## CdMnTeO6 (space group P-31c)
ML-r2SCAN+U+rVV10 results
G: 63 GPa

## LiGaCl₄ (space group Pnma)
ML-r2SCAN+rVV10 results
E_form: -1.7 eV per atom

## Mn₃Au₂Zn₂ (space group I4/mmm)
ML-r²SCAN results
predicted E_g: 0.0 eV

## Np₃Ca(001) surface (space group I4̄)
ML-RPBE results
RPBE E_ad(COOH): -1.9 eV